formula	space group	case	theory	remark	result
gold sulfide (Au2S3)	No. 43	(010) slab	ML-r2SCAN	-	estimated surface band gap 0.85 eV
Cr3CAs	No. 63	-	ML-r2SCAN	-	interband ε2 at 0.5 eV 36.0
Mn3Nb5Te6S9	No. 6	-	ML-r2SCAN+rVV10	-	transverse sound velocity 1.96 km s⁻¹
Sr3SiS6O3	No. 81	-	ML-r2SCAN+rVV10	-	magnetic moment per atom 0.000 μB per atom
DyLu3Bi2Mo3O18	No. 2	-	ML-r2SCAN	-	ΔE(VB1–VB2) 0.061 eV
Na3BiSiO4(CO3)	P21/m	-	ML-r2SCAN	-	electron polaron stabilization energy 209 meV
LuN	F-43m	N vacancy, in the growth that favours it most	ML-r2SCAN with HSE06 band edges	further charges may be stable	ΔEf(q = +1) with the Fermi energy at the VBM -1.19 eV
CaZrTeO6	P312	-	ML-r2SCAN	-	electronic polarizability αe 13.5 Å³ per formula unit